## orthorhombic SrPb2Se3 [Immm, no. 71]
ML-r²SCAN+rVV10 shifted to the HSE06 gap results
refractive index along the c axis at 589 nm: 3.71